Machine-learning estimates, not calculations

* cubic ScSb(100)/fcc Cu(110) interface: estimated r2SCAN+rVV10 work of interfacial separation 1.8 J m⁻²
* monoclinic TaAs2(20-1)/monoclinic TaSe3(001) interface: estimated r2SCAN+rVV10 work of interfacial separation 0.6 J m⁻²
* I4/mmm TiAl3(101) on P4/mmm FePd(001): estimated r2SCAN+rVV10 work of interfacial separation 4.4 J m⁻²
* hexagonal ZnS(0001)A [4H polytype]/rhombohedral SbI3(0001) interface: estimated r2SCAN+rVV10 work of interfacial separation 0.5 J m⁻²
* TiAl(101) on V-ended V3Si(111) (A15 structure): estimated r2SCAN+rVV10 (remark: this method has passed no lab check, and failed one on pairs that react) work of separation (WoS) 3.7 J m⁻²
* half-Heusler DyNiSb(100)/orthorhombic ThS2(100) interface: estimated r2SCAN+rVV10 work of interfacial separation 1.7 J m⁻²
* bcc Ta(100)/cubic ThN(110) interface: estimated r2SCAN+rVV10 work of interfacial separation 2.9 J m⁻²
* orthorhombic RbO(011)/rhombohedral NaNO3(10-11) interface: estimated r2SCAN+rVV10 work of interfacial separation 0.5 J m⁻²
* tetragonal Sn(100)/cubic LuPd(110) interface: estimated r2SCAN+rVV10 work of interfacial separation 2 J m⁻²
* cubic CoGa(110)/CrB-type NiB(010) interface: estimated r2SCAN+rVV10 work of interfacial separation 3.1 J m⁻²
* rhombohedral Pt2Te3(0001)/trigonal Li2CeP2(0001) interface: estimated r2SCAN+rVV10 (remark: this method failed a lab check: work of separation) work of interfacial separation 0.5 J m⁻²
* cubic YB12(111)/hexagonal Cd(0001) interface: estimated r2SCAN+rVV10 work of interfacial separation 1.4 J m⁻²
* cubic YPd3(111)/trigonal CaMg2As2(0001) interface: estimated r2SCAN+rVV10 (remark: this method failed a lab check: work of separation) work of interfacial separation 1.6 J m⁻²
* 2H-AgAlO2(11-20)/orthorhombic Na2PtO2(011) interface: estimated r2SCAN+rVV10 work of interfacial separation 1.1 J m⁻²
* tetragonal PdHg(101)/tetragonal Ni3P(101) interface: estimated r2SCAN+rVV10 work of interfacial separation 2.6 J m⁻²
* monoclinic Ga2Se3(010)/cubic InAs(110) interface: estimated r2SCAN+rVV10 work of interfacial separation 0.6 J m⁻²